In place of calculations or measurements, all entries below give a machine-learned model's estimate of what the named method would yield. Some random noise has been added.

For reference, the estimated r2SCAN+rVV10 relaxed separation work (lower of the values for leaving the impurity on the film or on the substrate) for Ir(111) in contact with OsO2(110) (rutile structure) across an interface containing H impurities at 5.0e14 cm⁻² (remark: this method has passed no lab check, and failed one on pairs that react) is 1.7 J/m2.
Estimated r2SCAN puts the work of separation (relaxed, with the impurity staying on whichever surface gives the lower energy) for Ti-ended Ti2AlC(0001) (211 MAX structure) covered first with 1.2e15 F atoms per square centimetre and then with Zn(0001) (remark: not checked against measurements) at 0.2 J/m².
System: an interface holding a sheet density of 1.3e15 C atoms per cm² between In(101) and Ni2Si(210) (Co2Si structure) (remark: this method has passed no lab check, and failed one on pairs that react); functional: estimated r2SCAN+rVV10; relaxed interfacial work of separation: 1.0 J/m2.
With exchange and correlation described by estimated r2SCAN+rVV10, the work of adhesion (energy per area to part the interface into relaxed surfaces, leaving the impurity where the energy is lower) for the interface between Ag(111) and B-ended TaB2(0001) (aluminium diboride structure) containing 12.1 atoms of Zr per square nanometre (remark: this method has passed no lab check, and failed one on pairs that react) is about 3.4 J/m2.
If estimated r2SCAN is used for a film of Sr(111) on anti-CdI2-type Ta2C(01-11) with 11.5 Cl atoms per square nanometre at the interface (remark: not checked against measurements), the resulting relaxed work of separation (cost per unit area of detaching the film, with the impurity on the more favourable face) is 0.20 J/m².
The estimated r2SCAN+rVV10 functional places the interfacial work of separation (both surfaces relaxed, impurity retained by the one that binds it more strongly) for N-ended Ta2N(-12-11) (ε-Fe2N structure) coated with TiN(001), with 1.2e15 atoms/cm² of Cl at the boundary (remark: this method has passed no lab check, and failed one on pairs that react) at 1.22 J/m².
If estimated r2SCAN+rVV10 is used for Ba(110) in contact with Ta2C(01-11) (anti-CdI2 structure) across an interface containing H at 2.38 monolayer coverage (remark: this method has passed no lab check, and failed one on pairs that react), the resulting impurity-modified work of separation is 2.40 J/m2.
Going by estimated r2SCAN+rVV10, the work of separation (relaxed, with the impurity staying on whichever surface gives the lower energy) for Ni2Si(210) (Co2Si structure) covered first with a sheet density of 2.4e14 H atoms per cm² and then with In(101) (remark: this method has passed no lab check, and failed one on pairs that react) should be 1.81 J/m2.
Estimated r2SCAN predicts the work of separation for Cr(110) on NiGe(011) (MnP structure) with B at 9.8 atoms per nm² trapped beneath the film (remark: not checked against measurements) to be 3.3 J/m2.
The table lists the estimated r2SCAN work of separation for Ni(001) on β-YF3-type YF3(111) with 6.7e14 S atoms per square centimetre where the two meet (remark: not checked against measurements) as 0.0 J/m2.
Note on a film of Cu(111) on tetragonal zirconia-type ZrO2(101) with Cl at an areal density of 4.4 nm^-2 at the interface (remark: this method failed a lab check: a work of adhesion's change between two substrates): relaxed work of separation (impurity left on the energetically preferred surface) with estimated r2SCAN+rVV10 is 0.37 J/m².
The estimated r2SCAN+rVV10 relaxed work of separation (impurity left on the energetically preferred surface) for the Ni(111)/lithium niobate-type LiTaO3(11-20) interface with a sheet density of 4.9e14 Ti atoms per cm² (remark: this method failed a lab check: a work of adhesion's change between two substrates) is 1.71 J/m².
